Surrogate-model predictions

The W_Hf substitutional defect and W at a site normally held by Hf on neighbouring sites in monoclinic HfO2 was studied in ML-estimated HSE06, where its complex binding energy for total charge -3 equals 0.33 eV.